Surrogate-model predictions

Pnma Ni3B(001) on Cmc21 MoP2(010) | ML-r2SCAN+rVV10 | work of separation: 4.19 J/m²
Rh(001) on RuB2(110) | ML-r2SCAN+rVV10 (remark: this method has passed no lab check, and failed one on pairs that react) | work of separation: 4.97 J/m²
V(110)/MnIr(110) interface | ML-r2SCAN+rVV10 | work of separation: 5.5 J/m²
CuAu3(111)/Au(111) interface | ML-r2SCAN+rVV10 | work of separation: 2.54 J/m²
F-43m BeTe(110) on P63/mmc LiO(10-12) | ML-r2SCAN+rVV10 | work of separation: 0.67 J/m²
ThN(100)/YPd3(100) interface | ML-r2SCAN+rVV10 | work of separation: 3.17 J/m²
Pd2B(101)/WC(11-20) interface | ML-r2SCAN+rVV10 | work of separation: 4.28 J/m²
Ag3Sn(100)/MgPd(111) interface | ML-r2SCAN+rVV10 | work of separation: 2.32 J/m²
Se(10-10)/Fe2O3(0001) interface | ML-r2SCAN+rVV10 | work of separation: 0.65 J/m²
I4/m Hf5Te4(100) on Pm-3n Cr3Si(110) | ML-r2SCAN+rVV10 | work of separation: 2.77 J/m²
Nb(100)/CsCl(100) interface | ML-r2SCAN+rVV10 (remark: this method failed a lab check: work of separation) | work of separation: 0.71 J/m²
Ti(0001)/TiN(100) interface | ML-r2SCAN+rVV10 | work of separation: 3.38 J/m²